Estimates, from a fitted model

Columns: ML-estimated Debye temperature [K]; ML-estimated incompressibility [GPa]; ML-estimated melting point [kelvin]
Ti2NO (P63/mmc) 697, 240, 2600
Pr2NF3 360, 106, 1800
EuCo2Ga 258, 77, 1300
CrTi4 340, 114, 1500
Ir0.9Mo0.1 410, 340, 2600
BaAs2Pd2O 232, 75, 1300
TaNi2B2 484, 277, 2000
Nb1.13Ru0.87 362, 242, 2000
CuBaS2 (Pnma) 268, 50, 1300
Ti2AlGe0.3N0.7 629, 159, 2100
PrAuAs2 235, 89, 1400
LaBi12Ru4Xe3 134, 46.6, 900
Sn3Se8GaAg 180, 32.7, 970
B2CoSc 749, 201, 2000
LaFePO0.9F0.1 360, 99, 1800
La0.16Hf2Nd1.84O7 456, 175, 2600